- RhWPt2 in P4/mmm: ML-DFT-r2SCAN lowest plasmon energy 16.8 eV